ML ZrS₃ supported on AuAl₂(111) / ML-r²SCAN+rVV10 with HSE06 band edges (remark: this method failed a lab check) / n-type SBH: 0.18 eV